glassy silicon lanthanum aluminum oxide (Si0.69La0.17Al0.14O1.845)
functional: ML-DFT (r2SCAN)
remark: a learned potential made the glass
formation energy per atom: -3.09 eV per atom

glassy Te-Se-Ge-Sb (30 at.% Se, 12 at.% Ge and 6 at.% Sb, balance Te)
functional: ML-r2SCAN+D3
remark: a learned potential made the glass
formation energy per atom: 0.00 eV per atom

glassy SiAlON (27.3 at.% Si, 8.2 at.% Al, 60 at.% O and 4.5 at.% N)
functional: ML-DFT (r2SCAN)
remark: a learned potential made the glass
formation energy per atom: -2.78 eV per atom

glassy SiSrON (24.7 at.% Si, 18.6 at.% Sr, 34 at.% O and 22.7 at.% N)
functional: ML-DFT (r2SCAN)
remark: a learned potential made the glass
formation energy per atom: -2.34 eV per atom